Within ML-DFT (r2SCAN), K₂GdYO₄ (R3̄m, rhombohedral) is found to have a shear modulus G of 52 GPa.